Please note that all values here are machine-learned estimates of the indicated method's results, not actual calculations or measurements. Some random noise has been added.

For the segregation energy per dopant atom for B occupying one Si site sitting between the RhGa film and the Si(100) surface (remark: an idealized interface), the estimated r2SCAN value is -1.1 eV.
For reference, the estimated r²SCAN+rVV10 relaxed work of separation for the Mo(110)/TiO2-terminated SrTiO₃(001) stack with 8.2 atoms of Cl per square nanometre between the layers (remark: this method failed a lab check: a work of adhesion's change between two substrates) is 0.6 J/m^2.
The predicted segregation energy (final minus initial energy as the dopant leaves the semiconductor interior for the best interface site) for the Ga_Si substitutional defect at the boundary between Si(111) and a film of TiGe₂ (remark: an idealized interface), using estimated r2SCAN, is -1.2 eV.
We consider the complex formed by sulfur on the silicon site and sodium on the germanium site (SSi–NaGe) in zinc-blende SiGe (ordered alloy), for which the estimated HSE06 complex binding energy (neutral defects, positive if bound) is 2.6 eV.
Evaluating the binding energy (positive if they attract) (between neutral defects) for a substitutional platinum dopant next to an interstitial manganese atom in diamond-cubic Ge (Fd-3m, #227) with estimated HSE06 gives 1.36 eV.
The estimated r²SCAN+rVV10 data give the relaxed work of separation (cost per unit area of detaching the film, with the impurity on the more favourable face) for the Sb(0001)/GaN(112̄0) interface after the addition of F at 9.7 atoms per nm² (remark: this method failed its lab check) as 1.0 J/m^2.
For the relaxed interfacial work of separation of Sb(0001) on Ta₂Si(101) with O at a dose of 3.1e14 cm^-2 trapped beneath the film (remark: not checked against measurements), estimated r2SCAN yields 0.78 J/m^2.
Q: What is the estimated r2SCAN best-site segregation energy (interface minus semiconductor interior) for the Ti interstitial at the buried interface of Ni₂Ge-covered Ge(110) (remark: an idealized interface)? A: -2.54 eV.
For the Pt(001)/WO₃(001) interface after the addition of an amount of S equivalent to 1/4 ML (remark: this method failed a lab check: a work of adhesion's change between two substrates), the relaxed work of separation expected from estimated r²SCAN+rVV10 is about 0.47 J/m^2.
Estimated HSE06 association energy for neutral defects (> 0 is attractive) for an interstitial sulfur atom next to an interstitial tungsten atom in diamond cubic silicon (Fd-3m): about 0.61 eV.
Q: What is the estimated HSE06 E_b (neutral pair from neutral constituents, energy cost of separating the pair) for Mg on Ge's site next to interstitial C in zinc-blende SiGe (F-43m, an ordered alloy)? A: 2.5 eV.
